Within ML-r2SCAN with HSE06's shift, a-Ti-Ta-Zr-O (cation ratio Ti:Ta:Zr = 53:25:22) (remark: a learned potential made the glass; this method failed a lab check) is found to have an estimated E_Tauc of 4.2 eV. Within ML-r2SCAN with HSE06's shift, a-Si-B-Zn-O (cation ratio Si:B:Zn = 72:21:7) (remark: a learned potential made the glass; this method failed a lab check) is found to have an estimated E_Tauc of 6.7 eV. amorphous Y95Te5 oxide was studied in ML-r2SCAN with HSE06's shift (remark: a learned potential made the glass; this method failed a lab check), where its estimated E_Tauc equals 4.6 eV. Within ML-r2SCAN with HSE06's shift, amorphous Ge9Sb11Te80 (remark: a learned potential made the glass; this method failed a lab check) is found to have an estimated E_Tauc of 0.5 eV. Within ML-r2SCAN with HSE06's shift, amorphous Si66Hf34 oxide (remark: a learned potential made the glass; this method failed a lab check) is found to have an estimated E_Tauc of 6.2 eV. Within ML-r2SCAN with HSE06's shift, amorphous Ti71La29 oxide (remark: a learned potential made the glass; this method failed a lab check) is found to have an estimated E_Tauc of 4.3 eV. amorphous arsenic-antimony-tellurium (13 at.% As, 13 at.% Sb and 74 at.% Te) was studied in ML-r2SCAN with HSE06's shift (remark: a learned potential made the glass; this method failed a lab check), where its estimated E_Tauc equals 0.5 eV. Within ML-r2SCAN with HSE06's shift, a-Al-Ge-Zr-O (cation ratio Al:Ge:Zr = 60:34:6) (remark: a learned potential made the glass; this method failed a lab check) is found to have an estimated E_Tauc of 4.9 eV. Within ML-r2SCAN with HSE06's shift, amorphous Ta54Ge46 oxide (remark: a learned potential made the glass; this method failed a lab check) is found to have an estimated E_Tauc of 5.0 eV. Within ML-r2SCAN with HSE06's shift, a-Zn25.5Si20O32.7N21.8 (remark: a learned potential made the glass; this method failed a lab check) is found to have an estimated E_Tauc of 3.4 eV. Within ML-r2SCAN with HSE06's shift, a-Ti-Na-Al-O (cation ratio Ti:Na:Al = 44:40:16) (remark: a learned potential made the glass; this method failed a lab check) is found to have an estimated E_Tauc of 4.5 eV. Within ML-r2SCAN with HSE06's shift, amorphous antimony-sulfur (7 at.% Sb and 93 at.% S) (remark: a learned potential made the glass; this method failed a lab check) is found to have an estimated E_Tauc of 2.2 eV. a-Si29La13O19.1N38.9 was studied in ML-r2SCAN with HSE06's shift (remark: a learned potential made the glass; this method failed a lab check), where its estimated E_Tauc equals 4.1 eV. Within ML-r2SCAN with HSE06's shift, a-(B0.43La0.3Al0.27)2O3 (remark: a learned potential made the glass; this method failed a lab check) is found to have an estimated E_Tauc of 6.4 eV. Within ML-r2SCAN with HSE06's shift, amorphous Hf58Zr31Y11 oxide (remark: a learned potential made the glass; this method failed a lab check) is found to have an estimated E_Tauc of 5.3 eV. Within ML-r2SCAN with HSE06's shift, amorphous Ge25Te31Se44 (remark: a learned potential made the glass; this method failed a lab check) is found to have an estimated E_Tauc of 1.0 eV.